Properties predicted by machine learning for known or invented materials

Formula	Method	Remark	Result
In0.1875Ga0.8125N/GaN on Mg0.0625Zn0.9375O(0001)	ML-HSE06 + SOC	this method failed a lab check	ΔEv (In₀.₁₈₇₅Ga₀.₈₁₂₅N relative to GaN) 0.1 eV
interface of Al₀.₆₂₅Ga₀.₃₇₅As₀.₈₇₅P₀.₁₂₅ with Ge₀.₆₈₇₅Si₀.₃₁₂₅, strained to Si₀.₅Ge₀.₅ (001)	ML-HSE06 + SOC	this method failed a lab check	ΔEv (Al₀.₆₂₅Ga₀.₃₇₅As₀.₈₇₅P₀.₁₂₅ relative to Si₀.₃₁₂₅Ge₀.₆₈₇₅) -0.7 eV
interface of GaAs with Ge₀.₁₈₇₅Si₀.₈₁₂₅, strained to GaAs (110)	ML-HSE06 + SOC	this method failed a lab check	ΔEv (GaAs relative to Si₀.₈₁₂₅Ge₀.₁₈₇₅) 0.0 eV
CdS0.75Te0.25/Al0.8125Ga0.1875Sb on GaAs0.375Sb0.625(001)	ML-HSE06 + SOC	this method failed a lab check	ΔEv (CdS₀.₇₅Te₀.₂₅ relative to Al₀.₈₁₂₅Ga₀.₁₈₇₅Sb) -1.2 eV
interface of Al₀.₃₇₅In₀.₆₂₅As with InSb₀.₁₂₅P₀.₈₇₅, strained to GaAs (001)	ML-HSE06 + SOC	this method failed a lab check	ΔEv (In₀.₆₂₅Al₀.₃₇₅As relative to InP₀.₈₇₅Sb₀.₁₂₅) -0.1 eV
In0.125Ga0.875As/Ge on AlAs0.0625P0.9375(001)	ML-HSE06 + SOC	this method failed a lab check	ΔEv (In₀.₁₂₅Ga₀.₈₇₅As relative to Ge) -0.6 eV
interface of In₀.₁₂₅Ga₀.₈₇₅As₀.₄₃₇₅P₀.₅₆₂₅ with Zn₀.₂₅Mg₀.₇₅S₀.₈₇₅Te₀.₁₂₅, strained to GaAs (001)	ML-HSE06 + SOC	this method failed a lab check	ΔEv (In₀.₁₂₅Ga₀.₈₇₅As₀.₄₃₇₅P₀.₅₆₂₅ relative to Zn₀.₂₅Mg₀.₇₅S₀.₈₇₅Te₀.₁₂₅) 1.3 eV
interface of Ge₀.₇₅Si₀.₂₅ with GaAs, strained to GaAs (001)	ML-HSE06 + SOC	this method failed a lab check	ΔEv (Si₀.₂₅Ge₀.₇₅ relative to GaAs) 0.4 eV